Approximate values from a learned model for real and hypothetical materials:

When the CoSi2/α-Ga2O3 (0001) interface is calculated with ML-DFT-r2SCAN, the energy per unit interface area is -0.38 J m⁻². When the TiAl3/InP (100) interface is calculated with ML-DFT-r2SCAN, the energy per unit interface area is 0.73 J m⁻². We ran ML-DFT-r2SCAN on the CuTe/Si (111) interface, with Sc segregated at the interface and found that its energy per unit interface area is -0.09 J m⁻². When the MgIr2/AlGaN2 (0001) interface is calculated with ML-DFT-r2SCAN, the energy per unit interface area is 1.34 J m⁻². When the TaAl3/Si (110) interface is calculated with ML-DFT-r2SCAN, the energy per unit interface area is 1.19 J m⁻². We ran ML-DFT-r2SCAN on the RuO2/CdS (10-10) interface and found that its energy per unit interface area is 0.41 J m⁻². We ran ML-DFT-r2SCAN on the BePd/InAlAs2 (001) interface and found that its energy per unit interface area is 0.82 J m⁻². When the PtBi2/InAs (100) interface is calculated with ML-DFT-r2SCAN, the energy per unit interface area is 0.72 J m⁻². When the La2Ni3/CdS (000-1) interface is calculated with ML-DFT-r2SCAN, the energy per unit interface area is -2.63 J m⁻². We ran ML-DFT-r2SCAN on the Os/diamond (111) interface and found that its energy per unit interface area is 4.30 J m⁻². When the TiRu/Ge (111) interface is calculated with ML-DFT-r2SCAN, the energy per unit interface area is 1.07 J m⁻². We ran ML-DFT-r2SCAN on the Lu3Si5/CdZnTe2 (110) interface and found that its energy per unit interface area is 0.10 J m⁻². We ran ML-DFT-r2SCAN on the PdSn/CdTe (110) interface and found that its energy per unit interface area is 0.75 J m⁻². When the Ti2Ga3/6H-SiC (000-1) interface is calculated with ML-DFT-r2SCAN, the energy per unit interface area is 1.64 J m⁻². We ran ML-DFT-r2SCAN on the Pd2Ge/ZnO (000-1) interface and found that its energy per unit interface area is 1.47 J m⁻². We ran ML-DFT-r2SCAN on La3Se4 on Si(110) and found that its energy per unit interface area is 1.08 J m⁻².